MgZnIrO4 has a room-temperature ML-estimated electron work function of 4.43 eV.
Cs2Na2InFeF9 has a room-temperature ML-estimated band gap of 4.16 electron volts.
Mg0.24Ca0.76O has a room-temperature ML-estimated band gap of 6.22 electron volts.
LaFeWO has a room-temperature ML-estimated room-temperature thermal conductivity of 2.49 W/(m K).
Ge0.98Si0.02 has a room-temperature ML-estimated Young modulus of 115 GPa.
CdAg2Hg2Ge2Se8 has a room-temperature ML-estimated band gap of 1.12 electron volts.
Mn0.2Mg0.8Zn2Sb2 has a room-temperature ML-estimated band gap of 0.02 electron volts.
CeTmSi2Ni has a room-temperature ML-estimated θ_D of 341 K.